Predictions of a model fitted to DFT for materials that may not exist (not first-principles results).

When a crystalline BeAl electrode on ZrO2, with 4.5 interfacial O atoms per nm² is calculated with ML-DFT-r2SCAN (remark: a learned potential made the glass), the work of separation W_sep without relaxation is 3.55 J m-2.